Neural-network predictions for known or invented materials.

With ML-r²SCAN, we obtain for the (1 1 1) monoclinic BiCuY4 surface (P2_1/m, #11) a work function of 3.18 eV.